# Predictions of a model fitted to DFT for known or invented materials (not simulated directly)

When a-Ti–Sn–Al–In–O (14.4 at.% Ti, 10.5 at.% Sn, 5.6 at.% Al, 4.6 at.% In and 65 at.% O) is calculated with ML-r2SCAN+rVV10 (remark: a learned potential made the glass), the formation energy per atom is -2.6 eV atom⁻¹.

When amorphous Zr54Si32Hf8Cr6 oxide is calculated with ML-r2SCAN+rVV10 (remark: a learned potential made the glass), the formation energy per atom is -3.4 eV atom⁻¹.

We ran ML-r2SCAN+rVV10 on a-Ga–Bi–B–O (23.6 at.% Ga, 10.8 at.% Bi, 5.6 at.% B and 60 at.% O) (remark: a learned potential made the glass) and found that its formation energy per atom is -1.9 eV atom⁻¹.

We ran ML-r2SCAN+rVV10 on a-Al–P–Ca–O (28 at.% Al, 6.1 at.% P, 4.2 at.% Ca and 61.6 at.% O) (remark: a learned potential made the glass) and found that its formation energy per atom is -3.1 eV atom⁻¹.

When a-SiAsTeS (atomic ratio Si:As:Te:S = 58:20:7:15) is calculated with ML-r2SCAN+rVV10 (remark: a learned potential made the glass), the formation energy per atom is 0.0 eV atom⁻¹.

When amorphous Zr47Hf40Al13 oxide is calculated with ML-r2SCAN+rVV10 (remark: a learned potential made the glass), the formation energy per atom is -3.6 eV atom⁻¹.

We ran ML-r2SCAN+rVV10 on amorphous In83B10Ga7 oxide (remark: a learned potential made the glass) and found that its formation energy per atom is -1.9 eV atom⁻¹.

We ran ML-r2SCAN+rVV10 on amorphous Hf39Mg39Al22 oxide (remark: a learned potential made the glass) and found that its formation energy per atom is -3.4 eV atom⁻¹.

We ran ML-r2SCAN+rVV10 on amorphous Ti40Hf32Zr28 oxide (remark: a learned potential made the glass) and found that its formation energy per atom is -3.5 eV atom⁻¹.

When a-Sn–Zn–Zr–O (23.5 at.% Sn, 8.3 at.% Zn, 4.3 at.% Zr and 63.9 at.% O) is calculated with ML-r2SCAN+rVV10 (remark: a learned potential made the glass), the formation energy per atom is -2.0 eV atom⁻¹.

We ran ML-r2SCAN+rVV10 on a-Zr–Hf–Lu–O (14.6 at.% Zr, 12.1 at.% Hf, 8 at.% Lu and 65.3 at.% O) (remark: a learned potential made the glass) and found that its formation energy per atom is -3.7 eV atom⁻¹.

We ran ML-DFT (r2SCAN) on a-TaBP (atomic ratio Ta:B:P = 53:27:20) (remark: a learned potential made the glass) and found that its formation energy per atom is -0.4 eV atom⁻¹.

When a-Si–Mg–B–Al–O (18.5 at.% Si, 6.8 at.% Mg, 6.8 at.% B, 5.6 at.% Al and 62.3 at.% O) is calculated with ML-r2SCAN+rVV10 (remark: a learned potential made the glass), the formation energy per atom is -2.9 eV atom⁻¹.

When FeTiP metallic glass (atomic ratio Fe:Ti:P = 67:21:12) is calculated with ML-DFT (r2SCAN) (remark: a learned potential made the glass), the formation energy per atom is -0.2 eV atom⁻¹.

We ran ML-r2SCAN+rVV10 on a-Al–B–Na–Ge–O (22.2 at.% Al, 10.5 at.% B, 6.3 at.% Na, 2.9 at.% Ge and 58.1 at.% O) (remark: a learned potential made the glass) and found that its formation energy per atom is -2.8 eV atom⁻¹.

When amorphous In48As15Sb8S29 is calculated with ML-r2SCAN+rVV10 (remark: a learned potential made the glass), the formation energy per atom is -0.4 eV atom⁻¹.